Calculated results with some random noise added

Compound  Symmetry  Case  Method  Remark  Result
GaAs  -  vacancy–lithium defect pair (Va_Ga–Li_i)  approximate HSE06 hybrid DFT  the atom fills the vacancy; v_Ga can rearrange into a lower defect  Eb ((Va_Ga-Li_i)²⁻ formed from Va_Ga³⁻ + Li_i¹⁺, energy released on pairing) 2.47 eV
AlN  -  boron–hafnium defect pair (B_Al–Hf_Al)  approximate HSE06 hybrid DFT  -  Eb ((B_Al-Hf_Al)²⁺ formed from B_Al¹⁺ + Hf_Al¹⁺, energy released on pairing) 0.32 eV
2H-MoS2  P63/mmc  oxygen–vacancy defect pair (O_S–Va_Mo)  approximate HSE06 hybrid DFT  -  Eb (neutral defects, energy released on pairing) 0.3 eV
rhombohedral LaAlO3  R-3c  magnesium–hydrogen defect pair (Mg_Al–H_i)  approximate HSE06 hybrid DFT  -  Eb ((Mg_Al-H_i)²⁻ formed from Mg_Al¹⁻ + H_i¹⁻, energy released on pairing) -0.12 eV
monoclinic HfZrO4  Pc  yttrium–yttrium defect pair (Y_Zr–Y_Zr), an ordered alloy  approximate HSE06 hybrid DFT  the host may rearrange around Y_Zr–Y_Zr(+1); the host may rearrange around Y_Zr(+1)  Eb (Fermi level at the host's own trapped hole's level, energy released on pairing) 1.04 eV
CdTe  -  gallium–sodium defect pair (Ga_Cd–Na_Cd)  approximate HSE06 hybrid DFT  -  Eb (neutral defects, energy released on pairing) 1.85 eV
Ge  -  vacancy–hydrogen defect pair (Va_Ge–H_i)  approximate HSE06 hybrid DFT  -  Eb ((Va_Ge-H_i)³⁻ formed from Va_Ge²⁻ + H_i¹⁻, energy released on pairing) 1.79 eV
monoclinic HfO2  P21/c  niobium–vacancy defect pair (Nb_Hf–Va_O)  approximate HSE06 hybrid DFT  -  Eb ((Nb_Hf-Va_O)⁰ formed from Nb_Hf⁰ + Va_O⁰, energy released on pairing) 0.29 eV
β-Ga2O3  -  fluorine–silicon defect pair (F_O–Si_Ga)  approximate HSE06 hybrid DFT  -  Eb (neutral defects, energy released on pairing) -0.78 eV
diamond cubic Si  Fd-3m  Bi on Si's site next to Sb on Si's site  approximate HSE06 hybrid DFT  -  Eb ((Bi_Si-Sb_Si)²⁺ formed from Bi_Si¹⁺ + Sb_Si¹⁺, energy released on pairing) -0.58 eV
monoclinic ZrO2  P21/c  oxygen divacancy (Va_O–Va_O)  approximate HSE06 hybrid DFT  -  Eb ((Va_O-Va_O)⁰ formed from Va_O⁰ + Va_O⁰, energy released on pairing) 0.39 eV
bixbyite In2O3  -  nitrogen–titanium defect pair (N_O–Ti_In)  approximate HSE06 hybrid DFT  -  Eb (EF at midgap, energy released on pairing) 0.17 eV
rutile SnO2  -  fluorine–indium defect pair (F_O–In_Sn)  approximate HSE06 hybrid DFT  -  Eb (neutral defects, energy released on pairing) 3.05 eV
MgO  -  gallium–lithium defect pair (Ga_Mg–Li_Mg)  approximate HSE06 hybrid DFT  -  Eb ((Ga_Mg-Li_Mg)⁰ formed from Ga_Mg¹⁺ + Li_Mg¹⁻, energy released on pairing) 0.34 eV
hexagonal GeO2  -  aluminum–nitrogen defect pair (Al_Ge–N_O)  approximate HSE06 hybrid DFT  -  Eb ((Al_Ge-N_O)¹⁻ formed from Al_Ge¹⁻ + N_O⁰, energy released on pairing) -0.73 eV
low quartz (SiO2)  -  sulfur–oxygen defect pair (S_O–O_i)  approximate HSE06 hybrid DFT  -  Eb (neutral defects, energy released on pairing) 2.7 eV
C-type Y2O3  -  fluorine–silicon defect pair (F_O–Si_Y)  approximate HSE06 hybrid DFT  -  Eb (Fermi level at the host's own trapped hole's level, energy released on pairing) 0.02 eV
GaN  -  scandium–silicon defect pair (Sc_Ga–Si_Ga)  approximate HSE06 hybrid DFT  -  Eb (neutral defects, energy released on pairing) -0.08 eV
monoclinic InGaZnO4  P2/m  fluorine–lithium defect pair (F_O–Li_Zn), an ordered alloy  approximate HSE06 hybrid DFT  -  Eb ((F_O-Li_Zn)¹⁺ formed from F_O¹⁺ + Li_Zn⁰, energy released on pairing) 0.28 eV
4H-SiC  -  carbon–carbon defect pair (C_Si–C_i)  approximate HSE06 hybrid DFT  -  Eb ((C_Si-C_i)⁰ formed from C_Si⁰ + C_i⁰, energy released on pairing) 3.71 eV
α-Al2O3  R-3c  zinc–vacancy defect pair (Zn_Al–Va_Al)  approximate HSE06 hybrid DFT  Zn_Al–v_Al(0) can rearrange into a lower defect; Zn_Al–v_Al can rearrange into a lower defect; the host may rearrange around v_Al(+1); v_Al can rearrange into a lower defect  Eb ((Zn_Al-Va_Al)⁰ formed from Zn_Al¹⁻ + Va_Al¹⁺, energy released on pairing) 0.93 eV
ZnSe  -  vacancy–hydrogen defect pair (Va_Zn–H_i)  approximate HSE06 hybrid DFT  -  Eb (neutral defects, energy released on pairing) 3.3 eV
diamond (C)  -  magnesium–carbon defect pair (Mg_C–C_i)  approximate HSE06 hybrid DFT  Mg_C–C_i(+2) has rearranged away from the named sites  Eb (EF at the VBM, energy released on pairing) 7.82 eV
2H-WSe2  P63/mmc  Cl on Se's site next to interstitial H  approximate HSE06 hybrid DFT  -  Eb (EF at the VBM, energy released on pairing) -0.69 eV